Ni2ZrSb in Fm-3m, (111) surface; ML-DFT-r2SCAN; WF: 4.83 eV